Machine-learning estimates for real and hypothetical materials

With ML-r²SCAN+rVV10, we obtain for amorphous Ge26Sn14Si11Nb49 (remark: a learned potential made the glass) a formation energy of -0.16 eV/atom.
Calculations on amorphous Ga0.14Ge0.72P0.14 with ML-r2SCAN (remark: a learned potential made the glass) yield a formation energy of 0.10 eV/atom.
With ML-r²SCAN+rVV10, we obtain for amorphous As38S23Se39 (remark: a learned potential made the glass) a formation energy of -0.03 eV/atom.
Calculations on amorphous Al0.62Zr0.38O1.69 with ML-r²SCAN+rVV10 (remark: a learned potential made the glass) yield a formation energy of -3.40 eV/atom.
With ML-r2SCAN, we obtain for amorphous Ni62P30Ti8 (remark: a learned potential made the glass) a formation energy of -0.51 eV/atom.
With ML-r²SCAN+rVV10, we obtain for amorphous In0.1Ge0.22Te0.56Se0.12 (remark: a learned potential made the glass) a formation energy of -0.08 eV/atom.
Calculations on amorphous SiAlOxNy (Si:Al = 61:39, O:N = 55:45) with ML-r²SCAN+rVV10 (remark: a learned potential made the glass) yield a formation energy of -2.13 eV/atom.
With ML-r²SCAN+rVV10, we obtain for amorphous Ca0.6Al0.4O1.2 (remark: a learned potential made the glass) a formation energy of -3.24 eV/atom.